Estimated by a model fitted to DFT

Within ML-HSE06, the Sc_Si substitutional defect and the Si monovacancy on neighbouring sites in alpha-quartz SiO2 (P3221) (remark: shallow levels aren't counted) is found to have a charge transition level (-2/-3) below the conduction band minimum of 1.76 eV.
The Ti_Zr-W_Zr complex in monoclinic ZrO2 (P21/c) was studied in surrogate HSE06 (remark: shallow levels aren't counted), where its E_C − ε(+3/+2) equals 5.11 eV.
C on Sn's site next to interstitial H in rutile SnO2 was studied in ML-estimated HSE06 (remark: shallow levels aren't counted), where its E_C − ε(+2/+1) equals 2.79 eV.
The Cd_In-V_In complex in InGaZnO4 (P2/m) (an ordered alloy) was studied in surrogate HSE06 (remark: shallow levels aren't counted), where its transition level below conduction band (-3/-4) equals 0.91 eV.
The 1NN complex of the Ni interstitial with N on the C sublattice in diamond (C) was studied in surrogate HSE06 (remark: shallow levels aren't counted), where its energy of the +1/0 transition below the conduction band bottom equals 3.06 eV.
P substituting for Sc immediately neighbouring a single Fe interstitial in cubic Sc2O3 (Ia-3) was studied in ML-estimated HSE06 (remark: shallow levels aren't counted), where its E_C − ε(+1/0) equals 1.68 eV.
The N_O-Sc_Hf pair in polar orthorhombic HfO2 was studied in ML-estimated HSE06 (remark: shallow levels aren't counted), where its E_C − ε(0/-1) equals 3.89 eV.
The 1NN complex of Ca occupying one Be site with one Li atom in an interstitial position in wurtzite BeO was studied in ML-predicted HSE06 (remark: shallow levels aren't counted), where its +2/+1 level below the conduction band minimum equals 9.56 eV.
The nearest-neighbour pair of La substituting for B and a single F interstitial in c-BN was studied in ML-predicted HSE06 (remark: shallow levels aren't counted), where its +2/+1 level below the conduction band minimum equals 5.72 eV.
Within surrogate HSE06, the nearest-neighbour configuration of the O interstitial and an interstitial Na atom in β-Ga2O3 (remark: shallow levels aren't counted) is found to have an energy of the +2/+1 transition below the conduction band bottom of 3.19 eV.
Within ML-predicted HSE06, the P_Zr-Si_Hf pair in Hf0.5Zr0.5O2 in hafnia's polar orthorhombic form, with Hf and Zr in alternate (001) planes (remark: shallow levels aren't counted) is found to have a +1/-1 transition level relative to the CBM (downward) of 1.22 eV.
A complex of F on the O sublattice and the C-on-O substitution at nearest-neighbour separation in rutile TiO2 was studied in ML-estimated HSE06 (remark: shallow levels aren't counted), where its transition level below conduction band (+7/+5) equals 1.45 eV.
C on W's site next to Ti on W's site in 2H-WSe2 was studied in surrogate HSE06 (remark: shallow levels aren't counted), where its depth of the 0/-1 level below the CBM equals 1.3 eV.
Ge on Al's site next to interstitial Cl in alpha-Al2O3 was studied in ML-HSE06 (remark: shallow levels aren't counted), where its depth of the +2/+1 level below the CBM equals 5.35 eV.
The As_Zn-N_S pair in zinc-blende ZnS (F-43m) was studied in estimated HSE06 (remark: shallow levels aren't counted), where its transition level below conduction band (0/-1) equals 0.53 eV.
Within ML-estimated HSE06, the V_Ca-Ni_i pair in fluorite CaF2 (remark: shallow levels aren't counted) is found to have a E_C − ε(+2/+1) of 8.23 eV.
Au replacing a C atom paired with interstitial Na in 3C-SiC was studied in ML-HSE06 (remark: shallow levels aren't counted), where its -1/-2 thermodynamic level below the CBM equals 0.49 eV.